These calculated values have been blurred a little, so none is exact

* monoclinic HfO2, Al_Hf-Sr_Hf pair: approximate HSE06 binding energy (positive if they attract) (Al_Hf(-1) + Sr_Hf(-2) → Al_Hf–Sr_Hf(-3)) -0.05 eV